# Predictions of a model fitted to DFT

ML-DFT-r2SCAN gives La4Sc3AlO12 [P2_1/c, monoclinic] a shear modulus of 86 GPa.
ML-r2SCAN+rVV10 predicts that the (100) surface of CrAsO2(OH)2 [P21/c] has an ionization energy of 5.98 eV.
ML-DFT-r2SCAN gives Al4ON4 [Cm, monoclinic] a shear modulus of 104 GPa.
ML-r2SCAN with HSE06's shift gives amorphous Ga53La33Nb14 oxide (remark: a learned potential made the glass; this method failed a lab check) a predicted Tauc gap of 4.59 eV.
ML-r2SCAN with HSE06's shift predicts that amorphous silicon boron hafnium oxynitride (B/(Si+B+Hf) = 0.36, Hf/(Si+B+Hf) = 0.27, N/(N+O) = 0.09) (remark: a learned potential made the glass; this method failed a lab check) has a predicted Tauc gap of 5.43 eV.
ML-DFT-r2SCAN predicts that Ti9GeTe16 [P-3m1, trigonal] has a predicted band gap of 0.00 eV.
ML-r2SCAN+rVV10 gives the P-6m2 InSe(0001)/I4_1/a BaWO4(001) interface (remark: this method failed a lab check) a work of separation of 0.28 J/m².
ML-r2SCAN+rVV10 predicts that Ir(001)/NbN(001) (remark: this method failed a lab check) has a work of separation of 3.98 J/m².
ML-DFT-r2SCAN gives SnTi on amorphous HfSiO4 (remark: a learned potential made the glass) a unrelaxed work of separation of 0.63 J/m².
ML-r2SCAN with hybrid band edges gives amorphous Si0.3Hf0.7O2/Si3Ge (remark: a learned potential made the glass; this method failed a lab check) an electron barrier of 2.11 eV.
ML-r2SCAN with HSE06's shift gives amorphous Te0.45S0.55 (remark: a learned potential made the glass; this method failed a lab check) a predicted Tauc gap of 0.78 eV.
ML-r2SCAN+rVV10 predicts that Ba3Ca3Sb2N2 [P6_3/mmc, hexagonal] has a hole mass of 0.34 m_e.